Estimated by a model fitted to DFT

m-hafnium dioxide, Si_Hf-Re_Hf complex by estimated HSE06 (remark: shallow levels aren't counted) => charge-state transition level (3+/2+) referenced to the VBM 2.15 eV